Q: What does ML-r²SCAN give for amorphous Al63Hf37 oxide (remark: a learned potential made the glass)?
A: The DC dielectric constant is 12.5.

Q: What does ML-r2SCAN+U give for H35C27IO9 (space group C2/m)?
A: The hole mass is 11.1 mₑ.

Q: What does ML-r2SCAN+rVV10 give for bilayer TaOsS4 (remark: this method failed a lab check)?
A: The work of adhesion is 0.362 J/m2.

Task: estimate the ML-r2SCAN with HSE06's shift result for a-Hf0.87Al0.13O1.94 (remark: a learned potential made the glass; this method failed a lab check).
Answer: estimated optical band gap (Tauc) 5.53 eV

Q: What does ML-HSE give for a Sc2Si2O7(110) slab (space group Fd-3m) (from the bulk band edges)?
A: The VBM depth below vacuum is 7.63 eV.

Q: What does ML-r2SCAN+rVV10 give for the (100) surface of Y2MgTe4 (space group C2/m) (from the bulk band edges)?
A: The VBM depth below vacuum is 5.55 eV.

Task: estimate the ML-r2SCAN+rVV10 result for Hg(ClO3)2 (space group Pca2_1).
Answer: modulus of elasticity in shear 11.1 GPa

Q: What does ML-r²SCAN give for BaB2C8 (space group Ima2) (temperature: 300)?
A: The lattice contribution to the thermal conductivity at 300 K (directional average, single isotope per element, r2SCAN + BTE) is 58 W/(m K).

Q: What does ML-r2SCAN+rVV10 give for Sr2InSbS5 (space group Cmc2_1) (300 K)?
A: The kL (no isotope scattering) is 1.25 W/(m K).

Q: What does ML-HSE06 + spin-orbit coupling give for the Al0.75Ga0.25As0.375P0.4375Sb0.1875/GaPSb (43.75% Sb) heterojunction (substrate: Zn0.625Cd0.375Se(001)) (remark: this method failed a lab check)?
A: The conduction-band edge of the second layer above that of the first layer is 0.23 eV.

Task: estimate the ML-r2SCAN+rVV10 result for a-Ge0.6Te0.11S0.29 (remark: a learned potential made the glass).
Answer: mass density ρm 4.46 g/cc

Task: estimate the ML model of a learned potential result for a-Ge0.31Si0.2As0.1Te0.39.
Answer: ρ_mass 4.75 g/cc

Q: What does ML-r²SCAN give for a SbMoRe2(110) slab (space group Fm-3m)?
A: The vacuum work function is 4.50 eV.

Task: estimate the ML-r2SCAN, quasi-harmonic to first order result for CePrPaO6 (space group Imm2).
Answer: average linear CTE at 300 K (r2SCAN) 9.6 ppm/K

Task: estimate the ML-r²SCAN result for InLaO3 (space group R-3c) (remark: without LO-TO splitting).
Answer: ω_max(Γ) 646 cm^-1

Q: What does ML-RPBE give for a LaCo3Ga4(001) slab (space group P4/mmm)?
A: The DFT (RPBE) adsorption energy for H* is -0.32 eV.

Task: estimate the ML-r²SCAN result for a LaNi2Ge2(103) slab (space group I4/mmm).
Answer: surface energy per unit area 1.05 J/m2

Task: estimate the ML-r2SCAN+D3 result for amorphous Ge30Sb11Se48Te11 (remark: a learned potential made the glass).
Answer: E_form -0.13 eV/atom

Task: estimate the ML-r2SCAN with HSE06 band edges result for substitutional nitrogen on the oxygen site (N_O) in Ba5Ta4O15 (space group P-3m1) (remark: further charges may be stable).
Answer: charge-state transition level (0/-) referenced to the VBM 1.57 eV

Q: What does ML-r2SCAN+rVV10 give for a CsSnCl3(010) slab (space group Pnma)?
A: The surface energy per unit area is 0.20 J/m2.

Q: What does ML-r²SCAN give for Cs2MgO2 (space group P-3m1)?
A: The lattice contribution to the thermal conductivity at 300 K (directional average, single isotope per element, r2SCAN + BTE) is 1.68 W/(m K).

Q: What does ML-r2SCAN+rVV10 give for a Ti3GeO8(010) slab (space group P2)?
A: The surface energy per unit area is 1.39 J/m2.

Task: estimate the ML-r²SCAN result for Pd2Pt (space group C2/m).
Answer: modulus of elasticity in shear 57 GPa

Task: estimate the ML-r2SCAN with hybrid band edges, after melting in r2SCAN result for the a-Ta0.7Ga0.3O2.2/SiGe interface (remark: this method failed a lab check).
Answer: conduction-band edge of the insulator above that of the semiconductor 1.13 eV